Surrogate-model predictions

Si (elemental silicon), Ni-S pair (Niᵢ–S(Si))
functional: surrogate DFT-HSE06
Eb (S(Si)⁺¹ + Niᵢ⁰ ⇌ (S(Si)–Niᵢ)⁺¹, positive means attraction): 0.2 eV

zinc-blende SiGe, Fe-P pair (Feᵢ–P(Si)), atomically ordered alloy
functional: surrogate DFT-HSE06
Eb (neutral pair from neutral constituents, positive means attraction): 0.04 eV

α-quartz silicon(IV) oxide [No. 154], Na-K pair (Naᵢ–Kᵢ)
functional: estimated DFT-HSE06
remark: shallow levels aren't counted
(+2/0) level relative to the valence band maximum: 5.13 eV

m-zirconium(IV) oxide, Cr-Te pair (Crᵢ–Te(O))
functional: surrogate DFT-HSE06
remark: shallow levels aren't counted
(0/−1) level relative to the valence band maximum: 4.77 eV

HfZrO₄ (hafnium zirconate) [No. 7], Na-N pair (Naᵢ–N(O)), atomically ordered alloy
functional: estimated DFT-HSE06
remark: shallow levels aren't counted
(+4/+2) level relative to the valence band maximum: 1.55 eV

zinc-blende GaAs [F-43m], Zr on Ga's site next to interstitial F
functional: ML-estimated DFT-HSE06
Eb (Zr(Ga)⁺¹ + Fᵢ⁻¹ ⇌ (Zr(Ga)–Fᵢ)⁰, positive means attraction): 0.68 eV

InGaZnO4 [P2/m], Be on Zn's site next to a vacancy of In, an ordered alloy
functional: surrogate DFT-HSE06
Eb (neutral pair from neutral constituents, positive means attraction): 0.18 eV

Ge (germanium), interstitial W diffusion, q = +2
functional: surrogate DFT-r2SCAN
migration barrier: 1.08 eV